Surrogate-model predictions

V<sub>Al</sub>-mediated Ba<sub>Al</sub> diffusion in AlN (4- charge state) was studied in estimated r²SCAN, where its migration barrier equals 3.08 eV. Within ML-predicted HSE06, V<sub>Ca</sub>-mediated Cu<sub>Ca</sub> diffusion in fluorite-type CaF<sub>2</sub> (space group #225) (2- charge state) is found to have a migration barrier of 1.74 eV. A Li–Cu defect pair (Li<sub>Ge</sub>–Cu<sub>i</sub>) in α-quartz GeO<sub>2</sub> was studied in ML-estimated HSE06 (remark: shallow levels aren't counted), where its double acceptor level (2-/-) above E<sub>v</sub> equals 3.17 eV. Mn on Ga's site next to Na on Ga's site in β-Ga2O3 (space group C2/m) was studied in ML-HSE06, where its E<sub>b</sub> (positive = bound) for (Mn<sub>Ga</sub>-Na<sub>Ga</sub>) (q = +1) formed from Mn<sub>Ga</sub> (q = +1) + Na<sub>Ga</sub> (q = 0) equals 0.82 eV. Ca on Hf's site next to Fe on Hf's site in monoclinic HfO2 (space group P21/c) was studied in surrogate HSE06 (remark: shallow levels aren't counted), where its acceptor level (-/0) below E<sub>c</sub> equals 4.7 eV. Within ML-estimated HSE06, a Zn–Mn defect pair (Zn<sub>Al</sub>–Mn<sub>i</sub>) in alpha-Al<sub>2</sub>O<sub>3</sub> (space group #167) (remark: shallow levels aren't counted) is found to have a transition level (3+/4+) above E<sub>v</sub> of 0.06 eV. Within ML-predicted HSE06, C on N's site next to Ca on B's site in BN (space group F-43m) is found to have an E<sub>b</sub> (positive = bound) for (C<sub>N</sub>-Ca<sub>B</sub>) (q = +2) formed from C<sub>N</sub> (q = +1) + Ca<sub>B</sub> (q = +1) of 1.99 eV. Within ML-predicted HSE06, an Al–Mg defect pair (AlSi–MgC) in 4H-SiC (space group #186) is found to have an E<sub>b</sub> (positive = bound) for neutral pair from neutral constituents of 1.91 eV. A Cu–Sr defect pair (CuGa–SrGa) in GaN was studied in estimated HSE06 (remark: shallow levels aren't counted), where its acceptor level (-/0) above E<sub>v</sub> equals 0.87 eV. An In–S defect pair (InSi–SO) in sinoite (Si<sub>2</sub>N<sub>2</sub>O) was studied in ML-estimated HSE06, where its E<sub>b</sub> (positive = bound) for (In<sub>Si</sub>-S<sub>O</sub>) (q = +1) formed from In<sub>Si</sub> (q = 0) + S<sub>O</sub> (q = +1) equals 2.08 eV. V<sub>In</sub>-mediated Mn<sub>In</sub> diffusion in InP (3- charge state) was studied in surrogate r²SCAN, where its migration barrier equals 1.66 eV. Within estimated HSE06, an Ag–C defect pair (AgSn–CO) in romarchite (SnO) (remark: shallow levels aren't counted) is found to have a transition level (-/2+) above E<sub>v</sub> of 0.58 eV.